rhombohedral Sr3OsAs5O18 [R32, rhombohedral] was studied in ML-HSE06, where its predicted energy band gap equals 2.56 eV.
Within ML-r²SCAN, TiCo2Ga on 6H-SiC(000-1) is found to have a specific interfacial energy of 2.17 J m⁻².
trigonal ordered Y3Al1.5In0.5Ga8Pd5(10-12) [P-3, trigonal] was studied in ML-r²SCAN, where its E_surf equals 1.23 J m⁻².
Within ML-r²SCAN, the (100) surface of Hf9Mn3Nb3Fe [Pm-3n] is found to have an E_vac − E_F of 3.61 eV.
triclinic C11H18N2Sn [P-1, triclinic] (T = 300 K) was studied in ML-r²SCAN, where its κ_L (isotopically pure) equals 1.27 W/(m·K).
triclinic La3GeH5 [P-1, triclinic] was studied in ML-r²SCAN+rVV10, where its electron effective mass equals 0.77 m_e.
Mn5FeP2S8O8 [P-1] (at 300 K) was studied in ML-r²SCAN+U+rVV10, where its κ_L (isotopically pure) equals 1.57 W/(m·K).
Within ML-r²SCAN+rVV10, a cubic Cr(110)/hexagonal CrSi2(10-10) junction (remark: this method failed a lab check) is found to have a work of separation (WoS) of 4.57 J m⁻².
Within ML-r²SCAN+U, the (10-13) surface of NiZnSi2O6 [P63/mmc] (from the bulk band edges) is found to have an E_vac − E_VBM of 7.61 eV.
Within ML-r²SCAN, cubic Fe2PO4(111) [Fd-3m, cubic] is found to have an E_surf of 0.77 J m⁻².
Within ML-r²SCAN, a single ruthenium impurity atom in hexagonal Al [P6_3/mmc, hexagonal] is found to have an enthalpy of dissolution of the solute from its elemental form of -1.83 eV.
orthorhombic K4La3CuO2 [Cmce, orthorhombic] was studied in ML-r²SCAN+rVV10, where its bulk modulus B_0 equals 11.7 GPa.